Estimates from a network trained on simulations (not simulated directly):

According to ML-r2SCAN meta-GGA, the CrIr/a-ZrO2 interface, with 7 O/nm² at the interface (remark: a learned potential made the glass; this method failed a lab check) has a Φ_m,eff of 5.10 eV.
According to ML-r2SCAN meta-GGA, the crystalline IrPt/a-Al2O3 interface (remark: a learned potential made the glass; this method failed a lab check) has a Φ_m,eff of 5.55 eV.
According to ML-r2SCAN meta-GGA, the crystalline Ti3YN4/a-Al2O3 interface (remark: a learned potential made the glass; this method failed a lab check) has a Φ_m,eff of 3.22 eV.
According to ML-r2SCAN meta-GGA, the Al3Co/a-Al2O3 interface, with 2 O/nm² at the interface (remark: a learned potential made the glass; this method failed a lab check) has a Φ_m,eff of 3.73 eV.